Compound; Space group; Method; Spin-splitting parameter α of the conduction band [eV Å]
Li2InBiF8; I4_1/a; ML-r²SCAN+SOC; 0.0000
In2Sb3As5S20; Pcca; ML-r²SCAN+SOC; 0.0000
Lu4MgSc2Ni2O12; Fd-3m; ML-r²SCAN+SOC; 0.0000
Sr4AsSe2Br; I4/mmm; ML-r²SCAN+SOC; 0.0000
CsPTe2O4F2; C2/m; ML-r²SCAN+SOC; 0.0000
Hg14Te3Pd2S21; C2/c; ML-r²SCAN+SOC; 0.0000
Tl3ScSb2Te6; C2/m; ML-r²SCAN+SOC; 0.0000
CaSr14ZnO16; P4/mmm; ML-r²SCAN+SOC; 0.0000
ZnH4P4O4; C2/c; ML-r²SCAN+SOC; 0.0000
Te10H9F4N3Pt; P2_1/m; ML-r²SCAN+SOC; 0.0000
Sr8Bi4OF2; I4/mmm; ML-r²SCAN+SOC; 0.0000
Sr5Sn2P6; Pbam; ML-r²SCAN+SOC; 0.0000
Ca2VO4I; Pbcm; ML-r²SCAN+SOC; 0.0000
Hg2OS; P2_1/c; ML-r²SCAN+SOC; 0.0000
RbBH4; P4_2/nmc; ML-r²SCAN+SOC; 0.0000
LaMgAuP2; P3m1; ML-r²SCAN+SOC; 0.2350
PSe2; C2; ML-r²SCAN+SOC; 0.2326
C28H30Br4O4; R3; ML-r²SCAN+SOC; 0.0688
Ba3(AlO3)2; Pnnm; ML-r²SCAN+SOC; 0.0000
SrMo5O11; Pnma; ML-r²SCAN+SOC; 0.0000
HfVCu2SN3; C222_1; ML-r²SCAN+SOC; 0.0904
RbCO2F; P2_1/m; ML-r²SCAN+SOC; 0.0000
La2V3Bi2BO15; P-1; ML-r²SCAN+SOC; 0.0000
Cl2O5; P2_1/c; ML-r²SCAN+SOC; 0.0000